Rough figures, taken from calculations and perturbed at random.

With exchange and correlation described by approximate r²SCAN+rVV10 with HSE06 band edges, the Ev(WTe2) - Ev(BiTeCl) for the 2D heterostructure BiTeCl/WTe2 (remark: unreliable, as it has next to no gap; this method failed a lab check: barrier for holes) is 3.0 eV.
Evaluating the Ev(MoTe2) - Ev(MoSi2N4) for the 2D heterostructure MoSi2N4/MoTe2 (remark: this method failed a lab check: barrier for holes) with approximate r²SCAN+rVV10 with HSE06 band edges gives 1.4 eV.
When the 2D heterostructure PbO/MoxW1−xTe2 (x = 0.25) (remark: this method failed a lab check: barrier for holes) is treated with approximate r²SCAN+rVV10 with HSE06 band edges, the Ev(Mo0.25W0.75Te2) - Ev(PbO) is 0.29 eV.
Q: What is the approximate r²SCAN+rVV10 with HSE06 band edges Ev(GaSe) - Ev(phosphorene) for phosphorene on GaSe (remark: this method failed a lab check: barrier for holes)? A: about -0.87 eV.
The table lists the approximate r²SCAN+rVV10 with HSE06 band edges Ev(WTeS) - Ev(WTe2) for the 2D heterostructure WTe2/WTeS (remark: this method failed a lab check: barrier for holes) as -0.79 eV.
